Values estimated by a neural network for real and hypothetical materials

[ML-r2SCAN+rVV10 with HSE06 band edges] HgAl4As4Se (space group R3m), Se vacancy, in the growth that favours it most (remark: further charges may be stable): E_f(q = +1, E_F = E_VBM) = 1.0 eV
[ML-r2SCAN with HSE06 band edges] ordered Si₀.₂₅Ge₀.₇₅O₂ (space group Immm, #71), chlorine-on-oxygen substitution, Δμ at the growth limit of lowest defect ΔH_f (remark: further charges may be stable): E_f(q = +1, E_F = E_VBM) = 0.9 eV